Rough figures, taken from calculations and perturbed at random

We ran approximate HSE06 on a complex of a substitutional Ge impurity at the Si site and a substitutional B impurity at the Si site in β-silicon nitride and found that its E<sub>bind</sub> for B<sub>Si</sub><sup>0</sup> + Ge<sub>Si</sub><sup>0</sup> → (B<sub>Si</sub>–Ge<sub>Si</sub>)<sup>0</sup> (positive = bound) is 0.34 eV.
We ran approximate HSE06 on a complex of a substitutional Ca impurity at the Hf site and a substitutional Ca impurity at the Hf site in monoclinic hafnia (remark: the host may rearrange around Ca_Hf–Ca_Hf(-2); the host may rearrange around Ca_Hf(0)) and found that its E<sub>bind</sub> for Ca<sub>Hf</sub><sup>2-</sup> + Ca<sub>Hf</sub><sup>0</sup> → (Ca<sub>Hf</sub>–Ca<sub>Hf</sub>)<sup>2-</sup> (positive = bound) is 0.78 eV.